{"compound": "cubic manganese palladium chloride (Mn7PdCl16)", "space_group": "Fd-3m", "system": "T/K = 300", "method": "ML-r2SCAN+U", "heat-capacity-weighted phonon–phonon linewidth in per cent of frequency": 4.04}
{"compound": "triclinic K3Li6TiSe8O3", "space_group": "P-1", "method": "ML-r2SCAN+rVV10 shifted to the HSE06 gap", "maximum theoretical PV efficiency for a 0.5-micrometer-thick absorber (direct absorption only) [%]": 15.2}